These calculated values have been blurred a little, so none is exact

m-hafnia, barium–zirconium complex (BaHf–ZrHf) | approximate HSE06 (remark: the host may rearrange around Ba_Hf–Zr_Hf(0)) | transition level ε(2−/0) measured from the VBM: 1.77 eV